# Values estimated by a neural network for possibly hypothetical materials

SrAl2O4 (strontium aluminate) in Fd-3m
functional: ML-hybrid DFT (HSE06)
electronic permittivity: 3.09

Sc2Pt–InP(001) interface
functional: ML-DFT (r2SCAN)
interface energy: -0.73 J/m²